Surrogate-model predictions

Crystal & Symmetry & System & Functional & Result \\
\hline
wurtzite GaN & P63mc & complex of a single C atom replacing N and Hf at a site normally held by Ga at nearest-neighbour separation & ML-predicted HSE06 & binding energy (positive if they attract) (C_N(-1) + Hf_Ga(+1) → C_N–Hf_Ga(0)) 0.5 eV \\
rhombohedral LaAlO3 & R-3c & substitutional Cd on the La sublattice next to an extra, interstitial Be atom & ML-predicted HSE06 & complex binding energy for total charge +3 0.37 eV \\
rutile SnO2 & - & C_O substitution paired with C substituting for Sn & ML-predicted HSE06 & binding energy for C_O(+2) + C_Sn(0) → C_O–C_Sn(+2) 3.34 eV \\
bixbyite In2O3 & - & first-neighbour pair formed by the As-on-O substitution and Ge on the In sublattice & ML-HSE06 & E_B (neutral) 1.78 eV \\
β-Ga2O3 & - & complex of a Ca atom occupying a Ga site and Nb replacing a Ga atom & ML-estimated HSE06 & defect-pair binding energy for Ca_Ga(0) + Nb_Ga(+2) → Ca_Ga–Nb_Ga(+2) 0.5 eV \\
wurtzite AlN & P63mc & Li_i defect paired with a single N vacancy at nearest-neighbour distance & ML-HSE06 & binding energy (positive if they attract) (v_N(0) + Li_i(+1) → v_N–Li_i(+1)) 0.89 eV \\
α-quartz SiO2 & - & complex of Br at an O site and a Cu_i interstitial & ML-predicted HSE06 & fixed-charge binding energy for Br_O(+1) + Cu_i(+2) → Br_O–Cu_i(+3) -1.41 eV \\
cubic Y2O3 & - & complex of F substituting for O and In at an Y site & ML-HSE06 & binding energy of the complex formed via F_O(+1) + In_Y(0) → F_O–In_Y(+1) 0.19 eV \\
cuprite Cu2O & - & La on the Cu site next to an extra, interstitial N atom & ML-predicted HSE06 & binding energy of the 0 complex 1.24 eV \\
Hf0.5Zr0.5O2 in hafnia's polar orthorhombic form, with Hf and Zr in alternate (001) planes & - & nearest-neighbour configuration of O at a site normally held by Zr and the Li-on-Zr substitution & surrogate HSE06 & complex binding energy, Li_Zr(-3) + O_Zr(-4) → Li_Zr–O_Zr(-7) -0.9 eV \\
monoclinic HfO2 & - & complex of substitutional B on the Hf sublattice and Si replacing a Hf atom & surrogate HSE06 & complex binding energy, B_Hf(+1) + Si_Hf(+1) → B_Hf–Si_Hf(+2) 1.1 eV \\
bulk 2H-WS2 & - & missing tungsten atom beside zirconium in place of one tungsten atom & ML-HSE06 & neutral-state association energy 1.12 eV \\
wurtzite ZnO & - & single K interstitial immediately neighbouring Sn at a site normally held by Zn & ML-estimated HSE06 & binding energy (positive if they attract) (between neutral defects) -0.03 eV \\
zinc-blende ZnTe & - & Mo substituting for Zn next to a K_i interstitial & ML-predicted HSE06 & binding energy (positive if they attract) (Mo_Zn(+1) + K_i(+1) → Mo_Zn–K_i(+2)) -0.16 eV \\
hexagonal La2O3 & - & As on La's site next to Ge on La's site & ML-estimated HSE06 & binding energy of the -7 complex -0.56 eV \\
zinc-blende GaAs & - & In-on-Ga substitution and Y on the Ga sublattice on neighbouring sites & estimated HSE06 & neutral complex dissociation energy -0.03 eV \\
2H-MoS2 & - & nearest-neighbour configuration of Cu at an interstitial site and In substituting for Mo & ML-predicted HSE06 & binding energy with the Fermi level at the conduction band's bottom 0.69 eV \\
InGaZnO4 & P2/m & Be-on-Zn substitution and Sn occupying one Ga site side by side, an ordered alloy & estimated HSE06 & binding energy in the neutral charge state 0.11 eV \\
SiGe, ordered as zinc blende (the real alloy is random) & - & complex of a Cd_Ge substitution and interstitial Li & ML-HSE06 & binding energy of the -1 complex 0.95 eV \\
monoclinic ZrO2 & - & Ga on Zr's site next to Zn on Zr's site & ML-estimated HSE06 & binding energy of the -1 complex 0.94 eV \\
4H-SiC & - & 1NN complex of the Ga-on-C substitution with one N atom in an interstitial position & surrogate HSE06 & binding energy with pair and constituents neutral 1.21 eV \\
antiferrodistortive SrTiO3 & - & 1NN complex of Be occupying one Ti site with Hf substituting for Ti & ML-predicted HSE06 & binding energy (positive if they attract) (Be_Ti(-2) + Hf_Ti(0) → Be_Ti–Hf_Ti(-2)) -0.04 eV \\
cubic BN & - & F_N substitution next to a V_N vacancy & estimated HSE06 & binding energy in the neutral charge state 1.82 eV \\
CuAu-I ordered InGaAs2 & P-4m2 & interstitial Cu beside La substituting for Ga, an ordered alloy & surrogate HSE06 & binding energy with the Fermi level at mid-gap 0.16 eV \\